Estimated by a model fitted to DFT

compound; theory; remark; ideal work of separation [J m-2]
ZnV2O6(001) (C2/m) grown on K2Pt(111) (Fm-3m); ML-predicted r²SCAN+rVV10; -; 1
LaYO3(110) (Pnma) grown on CsAu(110) (Pm-3m); ML-predicted r²SCAN+rVV10; -; 0.72
NbPd3(001) (I4/mmm) grown on Rh(100) (Fm-3m); ML-predicted r²SCAN+rVV10; -; 6.49
Ra(100) (Im-3m) grown on TiO2(100) (P42/mnm); ML-predicted r²SCAN+rVV10; this method failed a lab check: work of separation; 1.2
Cs(110) (Im-3m) grown on ZrAl3(101) (I4/mmm); ML-predicted r²SCAN+rVV10; -; 0.78
TaB2(10-11) (P6/mmm) grown on BaZrO3(100) (Pm-3m); ML-predicted r²SCAN+rVV10; this method failed a lab check: work of separation; 1.43
Y3Ge5(001) (Fdd2) grown on ThN(110) (Fm-3m); ML-predicted r²SCAN+rVV10; -; 1.83
Ir3Ge7(100) (Im-3m) grown on ZrH2(101) (I4/mmm); ML-predicted r²SCAN+rVV10; -; 2.26
IrGe(101) (Pnma) grown on CaMg2Bi2(0001) (P-3m1); ML-predicted r²SCAN+rVV10; this method failed a lab check: work of separation; 1.61
Pb(100) (Fm-3m) grown on SrTiO3(100) (Pm-3m); ML-predicted r²SCAN+rVV10; this method failed a lab check: work of separation; 0.57
Ta2C(0001) (P-3m1) grown on CsPbBr3(010) (Pnma); ML-predicted r²SCAN+rVV10; this method failed a lab check: work of separation; 1.59
RbErS2(0001) (R-3m) grown on RbSmO2(10-14) (R-3m); ML-predicted r²SCAN+rVV10; -; 0.24
K2SiF6(110) (Fm-3m) grown on AlGaAs2(100) (P-4m2) [zincblende (110)]; ML-predicted r²SCAN+rVV10; -; 0.45
TaP(103) (I41md) grown on IrO2(100) (P42/mnm); ML-predicted r²SCAN+rVV10; -; 2.57
Sr(001) coating on Si-terminated A15-type Mo3Si(110); ML-predicted r²SCAN+rVV10; this method has passed no lab check, and failed one on pairs that react; 2.06
C2/m TaAs2(20-1) on I4/mmm Ba2ZrO4(001); ML-predicted r²SCAN+rVV10; this method failed a lab check: work of separation; 0.58
LaCu2(10-10) (P6/mmm) grown on Hf3AlN(001) (Cmcm); ML-predicted r²SCAN+rVV10; -; 3.29
MgB2(10-11) (P6/mmm) grown on Si3Ge(112) (P-4m2) [diamond structure (110)]; ML-predicted r²SCAN+rVV10; this method failed a lab check: work of separation; 2.18
InBO3(10-14) (R-3c) grown on TlAgTe(100) (Pnma); ML-predicted r²SCAN+rVV10; -; 0.54
Co2MnGe(110) (Fm-3m) grown on Sr3Ti2O7(001) (I4/mmm); ML-predicted r²SCAN+rVV10; this method failed a lab check: work of separation; 1.31
Pt2Ge(10-10) (P-62m) grown on MgAg(110) (Pm-3m); ML-predicted r²SCAN+rVV10; -; 2.77
V6Si5(010) (Ibam) grown on InBi(102) (P4/nmm); ML-predicted r²SCAN+rVV10; -; 1.64
I-4 Cu2ZnSnSe4(001) on Pm-3m UO3(100); ML-predicted r²SCAN+rVV10; -; 0.8
Ta4N5(100) (I4/m) grown on Co(100) (Fm-3m); ML-predicted r²SCAN+rVV10; -; 2.72
P63/mcm Sc5Si3(0001) on P-3m1 SiTe2(0001); ML-predicted r²SCAN+rVV10; -; 2.67
BaTiO3(100) (P4mm) grown on TlSbTe2(10-14) (R-3m); ML-predicted r²SCAN+rVV10; -; 0.53
Co(0001) (P63/mmc) grown on Lu2Si2O7(110) (C2/m); ML-predicted r²SCAN+rVV10; this method failed a lab check: work of separation; 0.97
Fm-3m ScSb(100) on P-3m1 SrMg2Bi2(0001); ML-predicted r²SCAN+rVV10; this method failed a lab check: work of separation; 0.85
Pm-3m KMgH3(110) on Pca21 CoAsS(120); ML-predicted r²SCAN+rVV10; -; 1.09
SnS2(0001) (P-3m1) grown on YOF(0001) (R-3m); ML-predicted r²SCAN+rVV10; -; 0.41
Ti2O(10-10) (P-3m1) grown on GaN(11-20) (P63mc); ML-predicted r²SCAN+rVV10; this method failed a lab check: work of separation; 3.58
Cd(10-10) (P63/mmc) grown on W(110) (Im-3m); ML-predicted r²SCAN+rVV10; -; 2.91